{"compound": "TaLaO₄", "space_group": "P2/c", "method": "ML-HSE06", "high-frequency dielectric constant": 4.08}
{"compound": "Ti₂WO₆", "space_group": "C2/c", "method": "ML-r2SCAN+U and HSE06", "high-frequency dielectric constant": 7.45}